# Values estimated by a neural network for materials that may not exist (not simulated directly)

Calculations on P63/mmc WB2(0001) on Pnma Sb2S3(100) with ML-r²SCAN+rVV10 (remark: this method failed a lab check) yield an interfacial work of separation of 2.89 J/m^2. With ML-r²SCAN+rVV10, we obtain for an AlP(111)A [F4̄3m]/VRh₃(111) [Pm3̄m] stack (remark: this method failed a lab check) an interfacial work of separation of 3.48 J/m^2. Calculations on a ZrSiSe(001) [P4/nmm]/Nb₂Se(001) [C2/m] stack with ML-r²SCAN+rVV10 (remark: this method failed a lab check) yield an interfacial work of separation of 0.70 J/m^2. With ML-r²SCAN+rVV10, we obtain for P63/mmc Cd(0001) on P2/c InNbO4(010) (remark: this method failed a lab check) an interfacial work of separation of 0.75 J/m^2. With ML-r²SCAN+rVV10, we obtain for a CaSnF₆(011̄2) [R3̄]/Xe(110) [Fm3̄m] stack (remark: this method failed a lab check) an interfacial work of separation of 0.12 J/m^2. Calculations on P4/mmm CoPt(101) on R-3c GaF3(10-14) with ML-r²SCAN+rVV10 (remark: this method failed a lab check) yield an interfacial work of separation of 1.23 J/m^2. With ML-r²SCAN+rVV10, we obtain for a Ge(110) [Fd3̄m]/SrTiO₃(100) [Pm3̄m] stack (remark: this method failed a lab check) an interfacial work of separation of 0.84 J/m^2. With ML-r²SCAN+rVV10, we obtain for a TiH₂(101) [I4/mmm]/HfSe₂(0001) [P3̄m1] stack, coincidence cell 2 (remark: this method failed a lab check) an interfacial work of separation of 0.55 J/m^2.